Properties predicted by machine learning for possibly hypothetical materials

FeSn2 (110) (I4/mcm) deposited on CaAg (010) (Cmcm); ML-r2SCAN+rVV10 (remark: this method failed a lab check); separation work 1.75 J m-2
AuSn4 (010) (Ccce) deposited on TcP3 (100) (Pnma); ML-r2SCAN+rVV10 (remark: this method failed a lab check); separation work 1.30 J m-2
P4/mbm Nb3Si2(100) on Fm-3m TiC(100); ML-r2SCAN+rVV10 (remark: this method failed a lab check); separation work 3.08 J m-2
P42/nmc HgI2(001) on Pnma LaBO3(011); ML-r2SCAN+rVV10 (remark: this method failed a lab check); separation work 0.27 J m-2
CuAl2 (110) (I4/mcm) deposited on SnS2 (0001) (P-3m1); ML-r2SCAN+rVV10 (remark: this method failed a lab check); separation work 1.86 J m-2
R-3 CaSnO3(01-12) on Pm-3m VIr3(100), fit 3; ML-r2SCAN+rVV10 (remark: this method failed a lab check); separation work 2.95 J m-2
Pr2O2S (0001) (P-3m1) deposited on MgB2 (10-11) (P6/mmm); ML-r2SCAN+rVV10 (remark: this method failed a lab check); separation work 1.45 J m-2
Ti (0001) (P63/mmc) deposited on AlAs (111)B (F-43m), coincidence cell 3; ML-r2SCAN+rVV10 (remark: this method failed a lab check); separation work 3.34 J m-2
YNi2 (111) (Fd-3m) deposited on TmN (100) (Fm-3m); ML-r2SCAN+rVV10 (remark: this method failed a lab check); separation work 2.03 J m-2
Sr4As2O (001) (I4/mmm) deposited on SrTiN2 (001) (P4/nmm); ML-r2SCAN+rVV10 (remark: this method failed a lab check); separation work 0.82 J m-2
RbHoS2 (0001) (R-3m) deposited on Nb2O5 (100) (C2/c); ML-r2SCAN+rVV10 (remark: this method failed a lab check); separation work 0.35 J m-2
XeF2 (101) (I4/mmm) deposited on Au2O3 (110) (Fdd2); ML-r2SCAN+rVV10 (remark: this method failed a lab check); separation work 1.21 J m-2
Fe2O3 (01-12) (R-3c) deposited on Li2O (111) (Fm-3m); ML-r2SCAN+rVV10 (remark: this method failed a lab check); separation work 1.31 J m-2
TlSbTe2 (0001) (R-3m) deposited on Pr2O3 (01-11) (P-3m1), coincidence cell 3; ML-r2SCAN+rVV10 (remark: this method failed a lab check); separation work 0.37 J m-2
LiC (011) (Immm) deposited on ZnPdF6 (01-12) (R-3); ML-r2SCAN+rVV10 (remark: this method failed a lab check); separation work 1.16 J m-2
Pm-3n Nb3Ge(100) on Fm-3m YSb(100); ML-r2SCAN+rVV10 (remark: this method failed a lab check); separation work 2.04 J m-2
LiF (100) (Fm-3m) deposited on Ga4GeO8 (20-1) (C2/m); ML-r2SCAN+rVV10 (remark: this method failed a lab check); separation work 0.26 J m-2
NbSe2 (0001) (P63/mmc) deposited on SnO2 (100) (P42/mnm); ML-r2SCAN+rVV10 (remark: this method failed a lab check); separation work 0.30 J m-2
Ca (110) (Fm-3m) deposited on SnO2 (110) (P42/mnm); ML-r2SCAN+rVV10 (remark: this method failed a lab check); separation work 3.63 J m-2
HfIr3 (111) (Pm-3m) deposited on LaAlO3 (01-12) (R-3c); ML-r2SCAN+rVV10 (remark: this method failed a lab check); separation work 1.75 J m-2
NaCl (100) (Fm-3m) deposited on Zn2V2O7 (001) (P-1); ML-r2SCAN+rVV10 (remark: this method failed a lab check); separation work 0.51 J m-2
ScRh3 (111) (Pm-3m) deposited on NiAl (111) (Pm-3m), coincidence cell 3; ML-r2SCAN+rVV10 (remark: this method failed a lab check); separation work 4.04 J m-2
CsS (101) (Immm) deposited on BaO (100) (Fm-3m); ML-r2SCAN+rVV10 (remark: this method failed a lab check); separation work 0.26 J m-2
SrAl4O7 (110) (C2/c) deposited on Ba2ZnN2 (001) (I4/mmm); ML-r2SCAN+rVV10 (remark: this method failed a lab check); separation work 1.87 J m-2
Pnnm InS(100) on C2/c Nb2O5(111); ML-r2SCAN+rVV10 (remark: this method failed a lab check); separation work 0.51 J m-2
Ba3In2O6 (001) (I4/mmm) deposited on MgO (100) (Fm-3m); ML-r2SCAN+rVV10 (remark: this method failed a lab check); separation work 0.98 J m-2
Aem2 Bi2TeO5(100) on F-43m ZnSe(110); ML-r2SCAN+rVV10 (remark: this method failed a lab check); separation work 0.38 J m-2
Mg (10-11) (P63/mmc) deposited on Bi2O2Se (112) (I4/mmm); ML-r2SCAN+rVV10 (remark: this method failed a lab check); separation work 1.55 J m-2
BaSnO3 (110) (Pm-3m) deposited on YNiSb (110) (F-43m); ML-r2SCAN+rVV10 (remark: this method failed a lab check); separation work 2.28 J m-2
P42/mnm MoO2(100) on R-3m GeSb2Te4(0001); ML-r2SCAN+rVV10 (remark: this method failed a lab check); separation work 0.24 J m-2
Im-3m Nb(110) on I-42d CuAlS2(110); ML-r2SCAN+rVV10 (remark: this method failed a lab check); separation work 2.30 J m-2
RbHoS2 (0001) (R-3m) deposited on Zn2SnO4 (001) (Imma) [spinel (100)]; ML-r2SCAN+rVV10 (remark: this method failed a lab check); separation work 0.51 J m-2